Machine-learning estimates (not first-principles results)

crystal & symmetry & method & remark & estimated direct-gap volume deformation potential aV [eV] \\
\hline
Cs2RbScBr6 & Fm-3m & ML-r²SCAN+rVV10 & - & -0.52 \\
Ca2HoTaO6 (calcium holmium tantalum oxide) & P21/c, monoclinic & ML-DFT-r2SCAN & 4f levels left out & -1.70 \\
Mg2Mn(OH)6 & P21/c, monoclinic & ML-r²SCAN+U & - & -2.26 \\
Sr6MgTa4O18 & P1 & ML-r²SCAN+U & - & -0.19 \\
Mn(OH)2 (manganese(II) hydroxide) & C2/c, monoclinic & ML-DFT-r2SCAN & - & -1.33 \\
Mg3Zn6Cd3Te4Se8 & F-43m, cubic & ML-r²SCAN+rVV10 & - & -3.39 \\
CH3AgN2O & Pbca, orthorhombic & ML-r²SCAN+rVV10 & - & 2.16 \\
BaCaZr2N4 & P4mm & ML-DFT-r2SCAN & - & 1.22 \\
Y2SnS5 (yttrium tin sulfide) & Cmcm, orthorhombic & ML-DFT-r2SCAN & - & -0.27 \\
W2MgS3 (tungsten magnesium sulfide) & P-6m2, hexagonal & ML-r²SCAN+rVV10 & - & -0.20 \\
KAu(NH3) & C2, monoclinic & ML-DFT-r2SCAN & - & 0.52 \\
CaIr2As2 (calcium iridium arsenide) & P3221, trigonal & ML-DFT-r2SCAN & - & -1.25 \\
Al6ZnS10 (aluminum zinc sulfide) & C2, monoclinic & ML-r²SCAN+rVV10 & - & 0.62 \\
SrSn(BO3)2 & R-3 & ML-DFT-r2SCAN & - & -7.02 \\
LiBaBiSe3 (lithium barium bismuth selenide) & P21/m, monoclinic & ML-r²SCAN+rVV10 & - & -0.82 \\
C10H9BrClNO2 & P21, monoclinic & ML-r²SCAN+rVV10 & - & 1.05 \\
NaTlF4 (sodium thallium fluoride) & P63mc, hexagonal & ML-DFT-r2SCAN & - & -1.15 \\
Sr3H2As2O8 & C2/c, monoclinic & ML-r²SCAN+rVV10 & - & -3.33 \\
Ta2CrSbO8 & Cmmm, orthorhombic & ML-r²SCAN+U & - & 1.46 \\
Sc2VGa4Sb2O14 & R3, rhombohedral & ML-r²SCAN+U & - & 0.42 \\
Sm3CoAlS7 (samarium cobalt aluminum sulfide) & P63, hexagonal & ML-DFT-r2SCAN & 4f levels left out & 2.36 \\
Rb7Co5O2 (rubidium cobalt oxide) & Immm, orthorhombic & ML-DFT-r2SCAN & - & -1.04 \\
Si11H15C9N3 & C2, monoclinic & ML-r²SCAN+rVV10 & - & 0.62 \\
C5Cl6N2O5 & P-1, triclinic & ML-r²SCAN+rVV10 & - & 0.66 \\
Cr(NH3)4IBr2 & C2/m, monoclinic & ML-r²SCAN+U+rVV10 & - & -0.40 \\
KVI3 (potassium vanadium iodide) & P63/mmc, hexagonal & ML-r²SCAN+U+rVV10 & - & 1.08 \\
V16Mo16O87Se & Cm, monoclinic & ML-r²SCAN+rVV10 & - & 0.24 \\
Na4Nd10Si2Ag2Se21 & P-1 & ML-r²SCAN+rVV10 & 4f levels left out & 1.72 \\
Dy6NbIn3Sb2O21 & Cc, monoclinic & ML-DFT-r2SCAN & 4f levels left out & -5.17 \\
Li2Ni5AgSe2O14 & C2, monoclinic & ML-DFT-r2SCAN & - & 0.11 \\
MgZrTeO6 & P-31c & ML-r²SCAN+U & - & -2.14 \\